Compound & Symmetry & Functional & Index of refraction at 589 nm \\
\hline
SrV$_4$Ge$_3$H$_2$O$_{15}$ & R3m, no. 160 & ML-r2SCAN+U shifted to the HSE06 gap & 2.04 \\
GaSnO(BO$_3$) & Pnma, no. 62 & ML-r2SCAN shifted to the HSE06 gap & 2.07 \\
LiCoCrS$_3$ & P$\bar{1}$, no. 2 & ML-r2SCAN shifted to the HSE06 gap & 3.55 \\
TiGe$_{23}$N$_{32}$ & R$\bar{3}$m, no. 166 & ML-r2SCAN shifted to the HSE06 gap & 2.53 \\
Na$_2$Te$_3$ & Pbca, no. 61 & an ML model of an independent-particle absorption spectrum (r2SCAN+rVV10, shifted to HSE06's gap) & 3.75 \\
CsBe$_2$InF$_8$ & C2/m, no. 12 & ML-r2SCAN shifted to the HSE06 gap & 1.39 \\
LuBi$_2$O$_4$F & P4/mmm, no. 123 & ML-r2SCAN shifted to the HSE06 gap & 2.28 \\
Mg2PuO4 & C2/m & ML-r2SCAN shifted to the HSE06 gap & 1.89 \\
PtAuTeO$_6$ & C2/c, no. 15 & ML-r2SCAN shifted to the HSE06 gap & 3.06 \\
KSrHgAs & F$\bar{4}$3m, no. 216 & ML-r2SCAN+rVV10 shifted to the HSE06 gap & 4.07 \\
CdGdNaO$_3$ & C2/m, no. 12 & ML-r2SCAN+U & 2.12 \\
BaIn$_2$Se$_2$S$_2$ & Cccm, no. 66 & ML-r2SCAN+rVV10 shifted to the HSE06 gap & 2.46 \\